ML-r²SCAN predicts that RaRhAsO6 in P312, no. 149 has an electron effective mass m* of 10.7 m_0.
ML-r²SCAN gives Ca2SiO4 in P-42m an electron effective mass m* of 0.52 m_0.
ML-r²SCAN gives CaPd2F11 in I4/mcm, no. 140 an E_form of -1.91 eV/atom.
ML-r²SCAN gives Zr12V6Ga3S5N7 in P-3m1, no. 164 an elastic shear modulus of 100 GPa.
ML-r²SCAN predicts that Cr/β-Ga2O3 (010) has an interface energy of 1.85 J/m^2.
ML-r²SCAN with HSE06 band edges gives a Si_{Ga} center in Ga2Al2As2O9 in Pbam, no. 55 (at the allowed chemical potentials that minimize its formation energy) (remark: further charges may be stable) an energy of defect formation with the Fermi level at the gap centre of 0.67 eV.
ML-r²SCAN predicts that the Zn_O–O_Zn double antisite in Zn3GeO5 in I4/mcm, no. 140 (charge: 0) has a site-exchange energy for two neighboring atoms of 6.78 eV.
an ML model of a dielectric-dependent hybrid + SOC predicts that PbZrxTi1−xO3 (x = 0.25)/KxNa1−xSbO3 (x = 0.5) on SrTiO3(001) (remark: this method failed a lab check) has a conduction band offset Ec(K0.5Na0.5SbO3) − Ec(PbZr0.25Ti0.75O3) of -1.74 eV.
ML-r²SCAN gives the (100) surface plane of HfSb2 (hafnium diantimonide) in P4/nmm, no. 129 a surface energy σ of 0.74 J/m^2.
ML-HSE06 predicts that Al2GeO5 in C2/c, no. 15 (remark: without LO-TO splitting) has an ω_max(Γ) of 863 cm-1.
ML-r²SCAN+U on a learned potential's paths predicts that Ga vacancy hopping in Mn3Ga2O8 in C2/m, no. 12 (ion charge: 2, path: the easiest) has a migration energy barrier of 1.26 eV.
ML-HSE06 + SOC predicts that InAs1−xPx (x = 0.0625)/GaAs1−xPx (x = 0.6875) on Al0.0625Ga0.9375As(001) (remark: this method failed a lab check) has a valence band offset Ev(InAs0.9375P0.0625) − Ev(GaAs0.3125P0.6875) of 0.50 eV.
ML-r²SCAN predicts that Ba2Pt2Zn3 in C2/m has a predicted bandgap of 0.00 eV.
ML-r²SCAN+rVV10 predicts that monolayer PtS2/VTe2 has an unrelaxed work of separation W_sep of 0.29 J/m^2.
ML-r²SCAN+rVV10 gives Mo3B2 (100) grown on In (101) (remark: this method failed a lab check) an interfacial work of separation of 2.99 J/m^2.
ML-r²SCAN predicts that Ba2CeNpO6 in Cm has a hole effective mass mp* of 14.9 m_0.
ML-r²SCAN predicts that LaLu on amorphous HfO2 (remark: a learned potential made the glass; this method failed a lab check) has an effective metal work function of 3.31 eV.
ML-r²SCAN+rVV10 with HSE06 band edges predicts that Pbam Bi2Al4O9(100) on Fm-3m HfO2(110), fit 2 has a valence band offset Ev(Bi2Al4O9) − Ev(HfO2) of 0.15 eV.
ML-r²SCAN+U and HSE06 predicts that KMn2(PO4)3 in R-3, no. 148 has a total (electronic + ionic) dielectric constant of 9.2.
ML-r²SCAN+rVV10 predicts that the (210) surface plane of Ag2MoCl6 in Fm-3m, no. 225 has a surface energy σ of 0.25 J/m^2.
ML-r²SCAN+rVV10 with HSE06 band edges gives Hf (0001) on a WSe2 (0001) substrate (remark: this method failed a lab check) an n-type SBH of 0.59 eV.
ML-r²SCAN+rVV10 with HSE06 band edges gives the SnO2 (100)/CaS (100) interface, lattice match 2 a valence band offset Ev(SnO2) − Ev(CaS) of -2.39 eV.
ML-r²SCAN gives BaSbF5 in Pbcm a bulk modulus B of 36.0 GPa.
ML-HSE06 gives the (101) surface of BaCeS3 in Pnma (from the bulk band edges) an IP of 5.93 eV.